Estimates, from a fitted model

ML-estimated static dielectric constant:
EuFe2O4 is 20.1
Fe2W3Se8 is 15.5
AgBiO2 is 18.5
DyBiO3 is 30.5
TaPrO4 is 21.6
FH2NaO is 5.3
Yb0.37Sc0.63BO3 is 11.8
NaClO2.55Se0.45 is 5.5
MgTi1.3Si0.7O5 is 17.1
NiPbS2.85Se0.15 is 23.5
IrI4 (iridium tetraiodide) is 6.4
LaAlTeO6 is 12.7
K0.97Li0.03Br is 4.95
Na3CaB5O10 is 6.7
CoAlSbO4 is 9.0
Y4Si3O12 is 9.3